Estimated by a model fitted to DFT

| Compound | Symmetry | Case | Theory | Result |
|---|---|---|---|---|
| bixbyite In2O3 | Ia-3 | B substituting for In paired with Mg substituting for In | surrogate HSE06 | binding energy (positive if they attract) (Fermi level at mid-gap) 0.07 eV |
| monoclinic ZrO2 | P21/c | complex of a selenium atom occupying an oxygen site and a W_Zr substitution | estimated HSE06 | binding energy with pair and constituents neutral 0.49 eV |
| diamond-cubic Ge | - | N substituting for Ge directly beside the H_Ge substitutional defect | ML-HSE06 | complex binding energy with E_F at mid-gap 0.99 eV |
| tetragonal SrTiO3 | I4/mcm | interstitial Co next to interstitial vanadium (V, which isn't a vacancy) | surrogate DFT-HSE06 | E_bind ((Co_i–vanadium_i)^{6+} formed from Co_i^{3+} + vanadium_i^{3+}, positive means attraction) -0.14 eV |